# Approximate values from a learned model for known or invented materials

At the ML-r2SCAN level, an AuRh/alumina gate stack (remark: a learned potential made the glass) shows a unrelaxed work of separation of 0.7 J/m².